Source of all values: a machine-learned model estimating the named method's output, not calculations or measurements. Some random noise has been added.

The ML-estimated r2SCAN+rVV10 data give the relaxed adhesion energy (work per area to split the interface, minimized over which surface keeps the impurity) for the Nb(110)-on-A-type sesquioxide-type La2O3(0001) interface carrying 2.1 atoms of Al per square nanometre (remark: this method failed a lab check: a work of adhesion's change between two substrates) as 1.6 J/m2.
Based on ML-estimated r2SCAN, the segregation energy (best interface site versus semiconductor bulk, negative values favour pile-up) for the Au interstitial at the SiGe3(001) face beneath a layer of amorphous Ta0.8Zr0.2O2.4 (remark: an idealized interface; a learned potential made the glass) is estimated at about -0.85 eV.
For reference, the ML-estimated r2SCAN+rVV10 relaxed separation work for a film of Pt3Sn(111) on O-ended PdCoO2(0001) (delafossite structure) with 11.2 atoms/nm² of S at the interface (remark: this method has passed no lab check, and failed one on pairs that react) is 0.3 J/m2.
This section concerns a defect pair in fluorite CaF2 with the V_Ca defect next to Y substituting for Ca, whose pair dissociation energy (energy needed to split the neutral pair into isolated neutral defects) in ML-estimated HSE06 is 6.3 eV.
The ML-estimated r2SCAN value of the relaxed work of separation (impurity left on the energetically preferred surface) for the interface between W(110) and N-ended TaN(11-21) (ε-TaN structure) containing an amount of Si equivalent to 0.35 ML (remark: not checked against measurements) is 2.88 J/m².
